Surrogate-model predictions

Nb(110) on WO₃(1̄01) by ML-estimated r²SCAN+rVV10 (remark: this method failed a lab check: a work of adhesion's change between two substrates) -> W_sep 1.9 J/m^2
YCuS₂(001)/YOF(0001) by ML-estimated r²SCAN+rVV10 -> W_sep 0.3 J/m^2
P-3m1 Ta2C(0001) on Pm-3m ScRh3(111) by ML-estimated r²SCAN+rVV10 -> W_sep 5.3 J/m^2
TiSe₂(0001)/KMnF₃(111) by ML-estimated r²SCAN+rVV10 (remark: this method failed a lab check: work of separation) -> W_sep 0.3 J/m^2
YPt₂(100)/MgAl₂C₂(0001) by ML-estimated r²SCAN+rVV10 (remark: this method failed a lab check: work of separation) -> W_sep 2.1 J/m^2
Fd-3m Ge(110) on Cmcm Sr2Ta2O7(010) by ML-estimated r²SCAN+rVV10 -> W_sep 0.6 J/m^2
MgB₂(101̄1)/Ir₂P(110) by ML-estimated r²SCAN+rVV10 -> W_sep 3.2 J/m^2
Fd-3m LiGa(111) on P63/mmc Er(0001) by ML-estimated r²SCAN+rVV10 -> W_sep 1.8 J/m^2